ML-r2SCAN+rVV10 gives Ba6Sn2Po2P3 in I4/mmm an estimated band gap of 0.0 eV.
ML-r²SCAN gives MoS6Ga5 in #65 an estimated band gap of 0.0 eV.